Calculated results with some random noise added

Formula	System	Method	Remark	Result
monoclinic HfO2	substitutional F on the O site immediately neighbouring Ba on the Hf sublattice	approximate HSE06	the host may rearrange around Ba_Hf–F_O(+1); the host may rearrange around Ba_Hf(0)	fixed-charge binding energy (q = +1) 0.6 eV
4H-SiC	nearest-neighbor pair of a carbon atom at an interstitial site and gallium substituting for silicon	approximate HSE06	-	reaction energy gain for Ga_Si(-1) + C_i(+1) → Ga_Si–C_i(0) 0.88 eV
low quartz (SiO2)	Na at an interstitial site with B at a site normally held by Si as its nearest neighbour	approximate HSE06	-	binding energy (positive if they attract) (between neutral defects) 7.15 eV